Estimated by a model fitted to DFT

| Compound | Method | Remark | Ideal work of separation [J/m²] |
|---|---|---|---|
| tantalum phosphide (001) (I4$_{1}$md)/titanium trialuminide (112) (I4/mmm) | surrogate r2SCAN+rVV10 | - | 4.49 |
| aluminum (110) (Fm$\bar{3}$m)/lanthanum rhodate (001) (Pnma) | surrogate r2SCAN+rVV10 | this method failed a lab check: work of separation | 3.61 |
| C2/m Nb2Se(001) on Fm-3m La(111) | surrogate r2SCAN+rVV10 | - | 1.84 |
| Pnma HfSi(001) on P63mc ZnO(11-20) | surrogate r2SCAN+rVV10 | this method failed a lab check: work of separation | 1.8 |
| samarium oxysulfide (01$\bar{1}$1) (P$\bar{3}$m1)/bismuth ferrite (11$\bar{2}$0) (R3c) | surrogate r2SCAN+rVV10 | - | 1.44 |
| Pm-3m LaSn3(100) on P3221 CaIr2P2(10-10) | surrogate r2SCAN+rVV10 | this method failed a lab check: work of separation | 1.91 |
| CuAu$_{3}$ (110) (Pm$\bar{3}$m)/platinum (110) (Fm$\bar{3}$m) | surrogate r2SCAN+rVV10 | - | 4.12 |
| nickel (111) (Fm$\bar{3}$m)/Zr$_{2}$Ni (101) (I4/mcm) | surrogate r2SCAN+rVV10 | - | 4.25 |
| pentatitanium trisilicide (10$\bar{1}$1) (P6$_{3}$/mcm)/hafnium triselenide (001) (P2$_{1}$/m) | surrogate r2SCAN+rVV10 | this method failed a lab check: work of separation | 2.69 |
| barium orthovanadate (0001) (R$\bar{3}$m)/gallium nitride (11$\bar{2}$0) (P6$_{3}$mc) | surrogate r2SCAN+rVV10 | - | 0.72 |
| osmium (0001)/V-terminated A15-structured trivanadium silicide (111) | surrogate r2SCAN+rVV10 | this method has passed no lab check, and failed one on pairs that react | 5.28 |
| hafnium diboride (0001) (P6/mmm)/PrCd (111) (Pm$\bar{3}$m) | surrogate r2SCAN+rVV10 | - | 3.77 |
| BaPd (010) (Cmcm)/Hf$_{5}$Ge$_{3}$ (10$\bar{1}$1) (P6$_{3}$/mcm) | surrogate r2SCAN+rVV10 | - | 1.78 |
| copper (111) (Fm$\bar{3}$m)/SrTl (111) (Pm$\bar{3}$m) | surrogate r2SCAN+rVV10 | - | 1.92 |
| ThNi$_{2}$ (10$\bar{1}$0) (P6/mmm)/zinc sulfide (110) (F$\bar{4}$3m) | surrogate r2SCAN+rVV10 | this method failed a lab check: work of separation | 1.86 |
| calcium fluoride (111) (Fm$\bar{3}$m)/manganese titanate (01$\bar{1}$2) (R$\bar{3}$) | surrogate r2SCAN+rVV10 | - | 0.9 |
| molybdenum diselenide (0001) (P6$_{3}$/mmc)/calcium zirconate (010) (Pnma) | surrogate r2SCAN+rVV10 | - | 0.53 |
| AuSn$_{4}$ (110) (Ccce)/Pd$_{2}$Ge (10$\bar{1}$0) (P$\bar{6}$2m) | surrogate r2SCAN+rVV10 | - | 2.22 |
| zinc (0001)/FeB-structured hafnium monosilicide (210) | surrogate r2SCAN+rVV10 | this method has passed no lab check, and failed one on pairs that react | 1.88 |
| silver (110) (Fm$\bar{3}$m)/SiGe (110) (F$\bar{4}$3m) | surrogate r2SCAN+rVV10 | this method failed a lab check: work of separation | 1.81 |
| P63/mmc Tc(10-10) on F-43m TiCoSb(110) | surrogate r2SCAN+rVV10 | this method failed a lab check: work of separation | 3.54 |
| copper (110) (Fm$\bar{3}$m)/uranyl fluoride (0001) (R$\bar{3}$m) | surrogate r2SCAN+rVV10 | this method failed a lab check: work of separation | 0.96 |
| terbium arsenide (100) (Fm$\bar{3}$m)/ScPt$_{3}$ (110) (Pm$\bar{3}$m) | surrogate r2SCAN+rVV10 | - | 2.75 |
| nickel monosilicide (011) (Pnma)/nickel (111) (Fm$\bar{3}$m) | surrogate r2SCAN+rVV10 | - | 3.79 |
| magnesium aluminate (100) (Fd$\bar{3}$m)/rubidium fluoride (100) (Fm$\bar{3}$m) | surrogate r2SCAN+rVV10 | - | 0.92 |
| R-3c NdAlO3(10-14) on Pnma GdAlO3(100) | surrogate r2SCAN+rVV10 | - | 3.25 |
| P63/mmc Mg(0001) on R-3m LaCuO2(11-20) | surrogate r2SCAN+rVV10 | this method failed a lab check: work of separation | 0.76 |
| MnGa (001) (P4/mmm)/titanium diboride (0001) (P6/mmm) | surrogate r2SCAN+rVV10 | - | 5.67 |
| I4/mmm HfH2(112) on Pbcm TlF(001) | surrogate r2SCAN+rVV10 | this method failed a lab check: work of separation | 1.31 |
| Pnma YScO3(100) on Pnma LaFeO3(100) | surrogate r2SCAN+rVV10 | - | 3.06 |
| TaIr$_{3}$ (100) (Pm$\bar{3}$m)/bismuth ferrite (11$\bar{2}$0) (R3c) | surrogate r2SCAN+rVV10 | this method failed a lab check: work of separation | 3.24 |
| yttrium monosilicide (111) (Cmcm)/silver sulfate (011) (Fddd) | surrogate r2SCAN+rVV10 | this method failed a lab check: work of separation | 1.74 |